ML-r2SCAN+rVV10 predicts that Cu2ZrBa2 (R-3m) has a fraction of incident sunlight absorbed by an opaque specimen of 44.9 %. ML-r²SCAN predicts that InPd3Ti2 (P6/mmm) has a fraction of incident sunlight absorbed by an opaque specimen of 43.4 %. ML-r²SCAN gives IrCo6TiZr (P-6m2) a fraction of incident sunlight absorbed by an opaque specimen of 37.9 %. ML-r2SCAN+rVV10 predicts that Sb4SiTe2Se (P2/m) has a fraction of incident sunlight absorbed by an opaque specimen of 26.1 %. ML-r²SCAN gives NBi (Cmcm) a fraction of incident sunlight absorbed by an opaque specimen of 54.7 %. ML-r²SCAN gives Pt6MoSn2Ni3Nb12 (Pm-3) a fraction of incident sunlight absorbed by an opaque specimen of 36.4 %. ML-r²SCAN gives Pt3Au2 (P-3m1) a fraction of incident sunlight absorbed by an opaque specimen of 25.4 %. ML-r²SCAN gives YSc2Li6 (P6/mmm) a fraction of incident sunlight absorbed by an opaque specimen of 32.2 %.